{"formula": "AgSScTe(01-15)", "sg": "R-3m", "case": "from the bulk band edges", "xc": "ML-DFT-HSE06", "ionization potential [eV]": 5.4}
{"formula": "Dy2S4Zn", "sg": "Pnma", "case": "Ni_{Zn}", "xc": "ML-DFT-HSE06", "remark": "further charges may be stable; 4f levels left out", "transition level above valence band (+1/0) [eV]": 0.3}
{"formula": "Ge4Sr", "sg": "P-3m1", "xc": "ML-r2SCAN+rVV10", "shear modulus [GPa]": 39}
{"formula": "junction between indium phosphide and Al0.4375Ga0.5625As0.5Sb0.5, (001) orientation, at the in-plane lattice constant of AlAs0.25Sb0.75", "xc": "ML-HSE06 + SOC", "remark": "this method failed a lab check", "hole barrier from the first layer into the second [eV]": -0.5}